Surrogate-model predictions for materials that may not exist.

ML-DFT-r2SCAN run on HfNb3O6 (hafnium niobium oxide) in R-3 finished: h⁺ polaron binding energy = 158 meV